Surrogate-model predictions

Crystal & Functional & Remark & Interfacial work of separation [J/m^2] \\
\hline
RbLaS2(10-14) (R-3m)/BaF2(110) (Fm-3m) interface & estimated r²SCAN+rVV10 & - & 0.7 \\
TiGa$_3$(101) on a LaCd(100) substrate & estimated r²SCAN+rVV10 & - & 2.6 \\
Mo(110) on a BaAu$_2$O$_4$(101) substrate & estimated r²SCAN+rVV10 & this method failed a lab check: work of separation & 2.1 \\
W$_2$C(010) on a CuSe$_2$(001) substrate & estimated r²SCAN+rVV10 & - & 3.1 \\
Sn-terminated Ti$_2$SnC(0001)/Au(111) interface & estimated r²SCAN+rVV10 & this method has passed no lab check, and failed one on pairs that react & 1.7 \\
Cr$_2$AlC(0001) on a LiBr(110) substrate & estimated r²SCAN+rVV10 & this method failed a lab check: work of separation & 0.8 \\
Fm-3m CoSi2(110) on Pbam Ru5Si3(100) & estimated r²SCAN+rVV10 & - & 4.2 \\
W-terminated WC(0001)/Tl(0001) interface & estimated r²SCAN+rVV10 & this method has passed no lab check, and failed one on pairs that react & 2.2 \\